Estimates from a network trained on simulations for possibly hypothetical materials.

Task: estimate the ML-r2SCAN with HSE06 band edges result for V_S in orthorhombic MgZnBeS₃ in Pna2₁, no. 33 (remark: further charges may be stable).
Answer: transition level above valence band (0/-1) 3.8 eV